Properties predicted by machine learning for possibly hypothetical materials (not simulated directly)

| crystal | symmetry | system | functional | frequency below which heat is carried (90%) [cm-1] |
|---|---|---|---|---|
| triclinic YAc2K2BN2O4 | P-1 | 300 K | ML-DFT (r2SCAN) | 188 |
| monoclinic Cr2CaF10 | C2 | 300 K | ML-r²SCAN+U | 330 |
| hexagonal InCoLa3S7 | P63 | 300 K | ML-DFT (r2SCAN) | 88 |
| monoclinic SnAgYSe3 | P21/m | 300 K | ML-r²SCAN+rVV10 | 120 |
| rhombohedral TlGeS | R-3m | 300 K | ML-r²SCAN+rVV10 | 127 |
| triclinic Cr2TeF8 | P-1 | 300 K | ML-r²SCAN+U | 224 |
| Sr2GaScSe5 | Cmc21 | at 300 K | ML-r²SCAN+rVV10 | 117 |
| monoclinic NiCoCaP2O8 | C2/c | 300 K | ML-r²SCAN+U | 217 |
| orthorhombic PtTl2S2 | Immm | 300 K | ML-DFT (r2SCAN) | 132 |
| MgRuO3 | Fdd2 | at 300 K | ML-DFT (r2SCAN) | 188 |
| cubic Cr2Cu3CaSb2O12 | Pn-3 | 300 K | ML-r²SCAN+U | 189 |
| tetragonal La4Ag5Si4O16F | I-4 | 300 K | ML-DFT (r2SCAN) | 238 |
| orthorhombic Gd2RaO4 | Pnma | 300 K | ML-DFT (r2SCAN) | 133 |
| rhombohedral AlBePTe | R3m | 300 K | ML-DFT (r2SCAN) | 155 |
| Ca3Cu2O4F2 | I4/mmm | at 300 K | ML-r²SCAN+rVV10 | 359 |
| triclinic RuSi4P4 | P1 | 300 K | ML-DFT (r2SCAN) | 177 |